# A fitted model's guesses for known or invented materials

With ML-r²SCAN, we obtain for Y3MgPt [No. 12] a −ε1/ε2 at 633 nm of 0.3.
With ML-r²SCAN, we obtain for LiTaNb2 [No. 67] an intensity reflection coefficient at 550 nm of 57 %.
Calculations on InGa3O4(OH)4 [No. 6] with ML-r2SCAN shifted to the HSE06 gap yield a direct absorption edge (α = 10 μm⁻¹) of 5.8 eV.
Calculations on sodium hydride (NaH) [No. 225] with ML-DD-r2SCANH with spin-orbit coupling yield a lowest direct band-to-band transition energy minus band gap in DD-r2SCANH of 0.70 eV.
With ML-r²SCAN, we obtain for Sc3Co3Cu3Mo3C4O10 [No. 2] a transverse wave speed cT of 3.4 km s⁻¹.
Calculations on MgTlRhO4 [P4122] (at 300 K) with ML-r²SCAN yield a heat-capacity-weighted anharmonic linewidth-to-frequency ratio in percent of 1.1.
Calculations on Eu6FeSb2 [P-62m] with ML-r2SCAN+rVV10 yield an elastic anisotropy (universal index) of 0.4.
With ML-r²SCAN, we obtain for Pd3LaAl3Si [No. 146] an intensity reflection coefficient at 550 nm of 51 %.